## 1L h-BN in contact with Sb(0001)
ML-r2SCAN+rVV10 results
ideal work of separation (unrelaxed): 0.23 J/m2

## CuIn3P2Te2 (space group P-4m2)
ML-r²SCAN results
electronic part of the relative permittivity at the r²SCAN level: 11.5

## Pa<sub>4</sub>Ga<sub>2</sub>N (041) surface (space group Pbam)
ML-r²SCAN results
WF: 3.35 eV

## a-In<sub>2</sub>O<sub>3</sub>-SiO<sub>2</sub>-SnO<sub>2</sub> (32.9 mol% SnO<sub>2</sub> and 31.6 mol% In<sub>2</sub>O<sub>3</sub>, balance SiO<sub>2</sub>)
ML-r2SCAN+rVV10 results
remark: a learned potential made the glass
density ρ: 5.60 g/cm^3

## LaGa (space group Pm-3m), Ga and La on each other's sites, charge: 0
ML-r²SCAN results
total energy change on exchanging the positions of two nearby atoms: 2.80 eV

## Ti<sub>4</sub>Zn<sub>6</sub>Si<sub>3</sub>SnO<sub>22</sub> (space group C2/m)
ML-HSE results
estimated band gap: 4.17 eV

## amorphous SiO<sub>2</sub>/HfO<sub>2</sub> with a mixed-oxide dipole layer (75% Sr, 25% Ge)
ML-r²SCAN results
remark: a learned potential made the glass; this method failed a lab check; the HfO2 is largely crystalline
threshold voltage shift: -0.923 V

## Pnma MoO3(100) on P4mm BaTiO3(100)
ML-r2SCAN+rVV10 with HSE06 band edges results
barrier height for holes going from MoO<sub>3</sub> to BaTiO<sub>3</sub>: -2.05 eV

## P3121 Se(10-10) on Fm-3m MnS(100)
ML-r2SCAN+rVV10 results
remark: this method failed a lab check
work of separation (WoS): 0.40 J/m2

## TaNbVRu (311) surface (space group F-43m)
ML-r²SCAN results
adsorption energy E<sub>ads</sub> of H at the r2SCAN level: -1.05 eV

## Ga<sub>2</sub>GeSe (space group I-42d), F replacing Se, growth conditions most conducive to defect formation
ML-r2SCAN with HSE06 band edges results
remark: further charges may be stable
midgap formation energy: 1.74 eV

## Hf<sub>5</sub>O<sub>2</sub> (111) surface (space group C2/c)
ML-r2SCAN+rVV10 results
surface formation energy: 2.29 J/m2

## sanbornite (barium disilicate), Sb replacing Si, growth conditions most conducive to defect formation
ML-r2SCAN with HSE06 band edges results
remark: further charges may be stable
midgap formation energy: 1.70 eV

## AlP<sub>1−x</sub>Sb<sub>x</sub> (x = 0.625)/InAs heterojunction, strained to InAs (110)
ML-HSE06+SOC results
remark: this method failed a lab check
barrier height for holes going from AlP<sub>0.375</sub>Sb<sub>0.625</sub> to InAs: 0.08 eV

## CuCa<sub>3</sub>(CO<sub>3</sub>)<sub>4</sub> (space group C2)
ML-r²SCAN results
remark: without LO-TO splitting
highest optical phonon frequency at Γ: 1572 cm^-1

## Tl<sub>2</sub>Ag<sub>14</sub>Sn<sub>7</sub>Hg<sub>10</sub>S<sub>30</sub> (110) surface (space group Cmcm)
ML-RPBE results
C adsorption energy (RPBE): 4.21 eV

## barium metatitanate (BaTiO<sub>3</sub>) (space group R-3c), (10-10)-oriented surface
ML-r²SCAN results
IP: 5.60 eV

## PdS2 (space group C2/c)
ML-r²SCAN results
m<sub>h</sub>: 0.84 m_e

## BaCuO2 (space group I41/amd)
ML-r²SCAN results
electron band mass: 2.8 m_e

## Mn6Si (space group R-3m)
ML-r²SCAN results
ΔE<sub>f</sub>: -0.09 eV atom⁻¹

## Rb2HgGe (space group Cmcm), Ge vacancy
ML-r2SCAN with HSE06 band edges results
remark: further charges may be stable
(+/0) level relative to the valence band maximum: 0.52 eV

## MgScCoS<sub>4</sub> (space group Imma)
ML-HSE results
estimated band gap: 1.81 eV

## La<sub>3</sub>BiS<sub>3</sub> (space group P-1)
ML-r2SCAN+rVV10 results
electron band mass: 0.65 m_e

## Pa<sub>6</sub>ScSe<sub>8</sub> (space group Fm-3m)
ML-r²SCAN results
electron-phonon resistivity at 300 K: 73 μΩ-cm